# Output of a DFT surrogate for real and hypothetical materials (not simulated directly)

TiRuYSi₂ [I4̄m2]; ML-DFT-r2SCAN; interband part of Im ε(ω) at a photon energy of 0.75 eV: 28.2
Ga₂RhSrGe [Imm2]; ML-DFT-r2SCAN; interband part of Im ε(ω) at a photon energy of 1.5 eV: 18.8